# Neural-network predictions for real and hypothetical materials (not calculations)

ML-HSE06 run on triclinic Mn3VGe3AsSe4O12 [No. 2] finished: electronic permittivity = 4.0
ML-r2SCAN+rVV10 with HSE06 band edges run on Ca4P2O(001) grown on La2O2S(0001), lattice match 2 finished: valence offset (film less substrate) = 2.0 eV
ML-r2SCAN, quasi-harmonic to first order run on Mg6Sn4Ge2As9P3 [P-1] finished: mean linear thermal expansion at 300 K by r2SCAN = 5 10⁻⁶/K
ML-r2SCAN+rVV10 with HSE06 band edges run on ZrH2(112) on a trigonal Si3N4(10-10) substrate (remark: this method failed a lab check) finished: electron barrier = 3.6 eV
ML-r2SCAN run on glassy Te-Si-Se (29 at.% Si and 6 at.% Se, balance Te) (remark: a learned potential made the glass) finished: static dielectric constant = 11
ML-r2SCAN+rVV10 run on 1L ZrSe3 supported on VS2 finished: unrelaxed work of separation = 0.3 J/m²
ML-r2SCAN with hybrid band edges run on AlGaO3/1L WS2 interface (remark: a learned potential made the glass; this method failed a lab check) finished: electron barrier = 0.6 eV
ML-r2SCAN run on tetragonal ZnTh2N2 (zinc thorium nitride) [No. 139] finished: shear modulus = 46 GPa
ML-r2SCAN+rVV10 run on tetragonal Cs4Pb8Sn intermetallic [No. 107] finished: hole mass = 0.5 m_e
ML-r2SCAN run on cubic GaZr7N8 (gallium zirconium nitride) [No. 225], V_{Ga}⁰, Ga-rich growth conditions finished: defect formation energy = -0.5 eV
ML-r2SCAN run on hexagonal Zr15N16 (zirconium nitride) [No. 187] finished: shear modulus = 152 GPa
ML-r2SCAN with HSE06 band edges run on NbB2 on 4H-SiC(0001) (remark: this method failed a lab check) finished: electron barrier = 0.4 eV
ML-r2SCAN with HSE06 band edges run on TaRu on Ga2AsSb(001) (remark: this method failed a lab check) finished: electron barrier = 0.1 eV
ML-PBEsol run on Zr2Ge3Te [Cmcm], (101) surface finished: work function = 4.4 eV
ML-r2SCAN+rVV10 run on trigonal CsRbNaBi intermetallic [No. 164] finished: hole mass = 2.7 m_e
ML-r2SCAN+rVV10 with HSE06 band edges run on NiAl(110) on La2SiO5(−101) (X1 oxyorthosilicate structure) finished: electron barrier = 2.6 eV
ML-r2SCAN run on IrGe on InAlP2(001) finished: interface energy = 0.8 J/m²
ML-r2SCAN with HSE06 band edges run on cubic GaP (gallium phosphide) [No. 216], O_{P} (remark: further charges may be stable) finished: transition level above valence band (+1/0) = 1.2 eV
ML-r2SCAN run on tetragonal Be4B8Mo5Pb5 [No. 123] finished: bulk modulus = 76 GPa
ML-r2SCAN with hybrid band edges run on Y0.7Ac0.3O1.09N0.27/1L WSe2 interface (remark: a learned potential made the glass; this method failed a lab check) finished: electron barrier = 2.3 eV
ML-r2SCAN run on trigonal Au6In2Sb (gold indium antimonide) [No. 164], (01-13) slab finished: work function = 4.6 eV
ML-r2SCAN+rVV10 with HSE06 band edges run on 1L WSi2N4 supported on AuAl2(111) (remark: this method failed a lab check) finished: electron barrier = 1.0 eV
ML-r2SCAN with HSE06 band edges run on monoclinic Ca3Ga2P4 (calcium gallium phosphide) [No. 15], S_{P}, growth conditions giving the lowest defect formation energy (remark: further charges may be stable) finished: formation energy with Fermi level in mid gap = 1.5 eV
ML-HSE06 run on monoclinic Ni2Mn3O8 (nickel manganese oxide) [No. 12] finished: electronic permittivity = 6.0